Q: What does ML-RPBE give for the (10-1) surface of CrLi9As19P (Pm)?
A: The DFT-RPBE OH adsorption energy is -0.2 eV.

Task: estimate the ML model of the study of adsorption in HSE06 (starting from r²SCAN+rVV10's structures) result for the YNiSi₂(221) surface (Cmcm, #63).
Answer: HSE06 ΔE_ads(H) -0.4 eV

Task: estimate the ML-r²SCAN result for the TiPtNi₂(001) surface (P4/mmm, #123).
Answer: CH₃ adsorption energy (r2SCAN) 0.1 eV

Q: What does an ML model of the study of adsorption in HSE06 (starting from r²SCAN+rVV10's structures) give for the CaNi₂Ge₃(001) surface (I4/mmm, #139)?
A: The HSE06 ΔE_ads(O) is -0.6 eV.

Task: estimate the ML model of the study of adsorption in HSE06+D4 (starting from r²SCAN's structures) result for the Nb₂Se(100) surface (Pnma, #62).
Answer: H adsorption energy (HSE06+D4) -1.1 eV

Task: estimate the ML-RPBE result for the Ti₆V₃Ga₃Si₂Ni₄₀(101̄0) surface (P3m1, #156).
Answer: energy of oxygen adsorption with the revised Perdew–Burke–Ernzerhof (RPBE) functional -1.2 eV

Task: estimate the ML-RPBE result for the PrCo₂Bi₂(112) surface (P4/nmm, #129).
Answer: energy of hydrogen adsorption with the revised Perdew–Burke–Ernzerhof (RPBE) functional -0.4 eV

Q: What does an ML model of the study of adsorption in HSE06+D4 (starting from r²SCAN's structures) give for the (103) surface of ThPd2Ga2 (I4/mmm)?
A: The HSE06-D4 adsorption energy of OH is -1.6 eV.